compound	symmetry	method	modulus of elasticity in shear [GPa]
KCu2Ni2S3	P4mm, tetragonal	ML-r2SCAN+rVV10	26
Cu3O4	P4/m, tetragonal	ML-r2SCAN+U	30